Estimates, from a fitted model

Columns: ML-estimated refractive index; ML-estimated band gap [eV]
Sr7Mo2C3O17 | 1.82 2.9
Rb3NaFeCl6 | 1.59 3.2
Rb0.6Cs1.4CuCl4H4O2 | 1.63 2.9
CsZnCl3 | 1.62 6.4
Ag3BiS3 | 3.21 1.6
Rb2CuBr4(H2O)2 | 1.71 2.6
Bi8.1Ta0.9S6O7.5 | 3.30 1.4
CuAs2O6 | 2.00 2.7
La2(SeO4)3 | 1.74 5.3
KNaSeO4 | 1.52 5.0
As4N7Rb | 2.16 3.0
Bi3CuH3S4 | 3.34 0.9
K3RhF6 | 1.47 3.4
CsAg(CN)2 | 1.52 4.4
RbAgC2N2 | 1.49 4.4
PNCl4O3 | 1.65 3.2